Predictions of a model fitted to DFT for possibly hypothetical materials (not first-principles results):

With ML-r²SCAN+U, we obtain for MgFeSb6Si2O12(BO3)2 (#26) a predicted electronic band gap of 2.17 eV. With ML-r²SCAN+rVV10, we obtain for amorphous Se0.54S0.43P0.03 (remark: a learned potential made the glass) a modulus of elasticity in tension of 10.6 GPa. With ML-DFT (r2SCAN), we obtain for the KAlSi4Te10 (121) surface (#82) a surface energy σ of 0.17 J m-2. Calculations on Sc4Ga3Al (#25) with ML-DFT (r2SCAN) yield a predicted electronic band gap of 0.00 eV. Calculations on Ba2Cu2ThS5 (#12) with ML-r²SCAN+rVV10 yield a modulus of rigidity of 30.3 GPa. With ML-DFT (r2SCAN), we obtain for O and Sb on each other's sites in EuSnSbO6 (P312) (charge: 0) a swap energy ΔE_swap for two nearby atoms of 9.80 eV. With ML-r²SCAN with HSE06's shift, we obtain for amorphous Co81Ti15Sr4 oxide (remark: a learned potential made the glass; this method failed a lab check) a predicted Tauc bandgap E_g of 3.78 eV. Calculations on Li3Cu2Ag6O12 (#160) with ML-DFT (r2SCAN) yield a formation energy from the elements of -0.62 eV per atom. With ML-DFT (r2SCAN), we obtain for Hf4MnBi2 (I4/mcm) a free-carrier plasma frequency of 2.01 eV. With ML-r²SCAN+rVV10, we obtain for C2/m Ni3Sn4(100) on P-3m1 Sm2O2Se(01-11) (remark: this method failed a lab check) a work of separation of 1.30 J m-2. Calculations on SrBe4O5 (#2) with ML-DFT (r2SCAN) yield a formation energy from the elements of -2.95 eV per atom. With ML-r²SCAN+rVV10, we obtain for the KRb8CuRuF18 (20-1) surface (#10) a surface energy σ of 0.33 J m-2. With ML-r²SCAN with HSE06 band edges, we obtain for Si on P's site in Sr3Al2P4 (C2/c) (remark: further charges may be stable) a (0/-1) defect level above the top of the valence band of 0.74 eV. Calculations on the CuCd2SnTe4 (110) surface (#121) with ML-DFT (r2SCAN) yield a surface energy σ of 0.22 J m-2. With ML-r²SCAN+rVV10, we obtain for amorphous Ga47Hf39Ta14 oxide (remark: a learned potential made the glass) a ρ of 7.40 g/cm3. Calculations on barium tungsten oxide (BaWO4) (#230) with ML-r²SCAN+U yield a modulus of rigidity of 13.1 GPa. Calculations on Si_N in Ba5Si2N6 (#12) with ML-r²SCAN with HSE06 band edges (remark: further charges may be stable) yield a (+1/0) defect level above the top of the valence band of 0.68 eV. With ML-DFT (r2SCAN), we obtain for Fe40Sn3B8P21 (#36) a modulus of rigidity of 90 GPa. Calculations on N on O's site in SrZnTeO5 (C2/c) with ML-r²SCAN with HSE06 band edges (remark: further charges may be stable) yield a (+1/0) defect level above the top of the valence band of 1.08 eV. With ML-r²SCAN+rVV10 with HSE06 band edges, we obtain for I-4 Cu2ZnGeTe4 (001)/F-43m SiC (110) a valence-band offset (film minus the substrate) of 1.46 eV. With ML-r²SCAN+rVV10, we obtain for the (100) surface of CuAuTe4 (C2/m) a vacuum work function of 4.89 eV. With ML-r²SCAN+rVV10 with HSE06 band edges, we obtain for Fm-3m PbS (111)/R-3m Ba3P2O8 (0001) a valence-band offset (film minus the substrate) of 2.82 eV. With ML-hybrid DFT (HSE06), we obtain for the RbNaTiO3 (010) surface (#15) (from the bulk band edges) an ionisation energy of 4.60 eV. With ML-r²SCAN on a learned potential's paths, we obtain for nitrogen diffusion via vacancies in gallium mononitride (GaN) (#225) (ion charge: -3, path: the easiest) a diffusion barrier of 2.04 eV. With ML-hybrid DFT (HSE06), we obtain for S on O's site in ZnInAlO4 (Cmcm) (remark: further charges may be stable) a (+1/0) defect level above the top of the valence band of 0.66 eV. Calculations on TiCr2 on AlSb (001) with ML-DFT (r2SCAN) yield an interfacial energy γ of 0.66 J m-2. Calculations on magnesium diffusion via vacancies in MgNa2O5 (#63) (ion charge: 2, path: the easiest) with ML-HSE06 on a learned potential's paths yield a diffusion barrier of 1.24 eV. Calculations on a dilute Al solute in Mn (P4132) with ML-DFT (r2SCAN) yield an E_sol relative to the pure solute element of -0.66 eV. With ML-hybrid DFT (HSE06), we obtain for the Sr2Mn3O8 (100) surface (#12) (from the bulk band edges) an ionisation energy of 2.97 eV. Calculations on the PbTiO3/K0.5Na0.5NbO3 heterojunction (substrate: SrTiO3(001)) with an ML model of a dielectric-dependent hybrid+SOC (remark: this method failed a lab check) yield a valence-band offset (first layer minus the second layer) of 1.16 eV. Calculations on Cd4ZnSe5 (I-4) with ML-DFT (r2SCAN) yield a r2SCAN-calculated ε_inf of 6.55. Calculations on the Cmcm LaRh (010)/P42/mnm FeF2 (001) interface with ML-r²SCAN+rVV10 with HSE06 band edges (remark: this method failed a lab check) yield an n-type barrier height of 1.58 eV.